| Compound | Space group | System | Theory | Surface energy [J/m²] |
|---|---|---|---|---|
| InMgPbNaSe4 | Imma | (100) face | ML-DFT (r2SCAN) | 0.27 |
| Cu2BaGeTe4 | P3121 | (0001) face | ML-r2SCAN+rVV10 | 0.54 |
| AgFr2SbBr6 | Fm-3m | (331) face | ML-DFT (r2SCAN) | 0.15 |
| CBi | P2 | (110) face | ML-DFT (r2SCAN) | 0.35 |
| Zr3C2 | R-3c | (11-23) surface | ML-DFT (r2SCAN) | 2.14 |
| Ni3Ra9Te6N4 | P1 | (10-1) face | ML-r2SCAN+rVV10 | 0.52 |
| Ta3Nb5 | P4/mmm | (112) surface | ML-DFT (r2SCAN) | 2.53 |
| SnMg2O4 | I4/mmm | (001) face | ML-DFT (r2SCAN) | 0.90 |
| Co2Zr6O | P4/mnc | (101) face | ML-DFT (r2SCAN) | 1.84 |
| Cd4TeS3 | I-42m | (103) face | ML-DFT (r2SCAN) | 0.47 |
| Mn4ZnNiSn2O10 | I222 | (010) surface | ML-r2SCAN+U | 1.14 |
| BaCa2O3 | C2/m | (310) surface | ML-DFT (r2SCAN) | 0.50 |